Estimated by a model fitted to DFT

ML-predicted HSE06 predicts that F on O's site next to interstitial Cu in monoclinic HfO2 in P21/c has a stabilization energy of the pair in F_O(+1) + Cu_i(-1) → F_O–Cu_i(0) of 0.63 eV.